Q: What does ML-RPBE give for a hexagonal Pt₂As(112̄2) slab (P6₃/mmc)?
A: The Ead of N using RPBE is 1.20 eV.

Task: estimate the ML-r²SCAN result for a hexagonal NdTm₂(101̄1) slab (P6₃/mmc).
Answer: r²SCAN adsorption energy of H -1.15 eV

Q: What does an ML model of the study of adsorption in HSE06+D4 (starting from r²SCAN's structures) give for a tetragonal Cu₅Se₃(001) slab (I4/mmm)?
A: The HSE06-D4 Ead of H is 0.51 eV.

Q: What does ML-RPBE give for the (10-14) surface of ThZrC2 (R-3m)?
A: The Ead of H using RPBE is -0.75 eV.

Q: What does ML-RPBE give for a cubic Sr₃SnSeS₃(100) slab (Pm3̄m)?
A: The Ead of H using RPBE is 0.94 eV.

Task: estimate the ML model of the study of adsorption in HSE06 (starting from r²SCAN+rVV10's structures) result for the (11-21) surface of SmCrSeO6 (P-31c).
Answer: adsorption energy E_ads of CO calculated with the HSE06 hybrid functional -0.81 eV

Task: estimate the ML model of the study of adsorption in HSE06+D4 (starting from r²SCAN's structures) result for a monoclinic Ni₈Si₂P(001) slab (C2/m).
Answer: HSE06-D4 Ead of Cl -1.45 eV

Q: What does ML-BEEF-vdW, on RPBE's structures give for the (111) surface of HfTaBi (P4/nmm)?
A: The adsorption energy ΔE_Cl calculated with the BEEF-vdW functional is -2.09 eV.

Task: estimate the ML model of the study of adsorption in HSE06+D4 (starting from r²SCAN's structures) result for an orthorhombic MgFeGa(012) slab (Pmma).
Answer: ΔE_ads(CO) at the HSE06-D4 level -1.79 eV

Task: estimate the ML-r²SCAN result for an orthorhombic Rb₇V₂BrO₁₂(010) slab (Cmcm).
Answer: r²SCAN adsorption energy of N 2.33 eV

Task: estimate the ML model of the study of adsorption in HSE06 (starting from r²SCAN+rVV10's structures) result for a tetragonal FeMg₈(301) slab (I4/mmm).
Answer: adsorption energy E_ads of CO calculated with the HSE06 hybrid functional -1.42 eV

Task: estimate the ML-RPBE result for the (01-13) surface of Ag3ZnO2 (P-3m1).
Answer: Ead of S using RPBE -0.02 eV